Surrogate-model predictions for materials that may not exist

At the ML-r²SCAN+rVV10 level, Ti0.67Te0.27Nb0.06O2.03 glass (remark: a learned potential made the glass) shows a ρ of 4.45 g/cm^3. According to ML-r²SCAN+rVV10, Sb0.6S0.19Te0.11As0.1 glass (remark: a learned potential made the glass) has a ρ of 5.50 g/cm^3.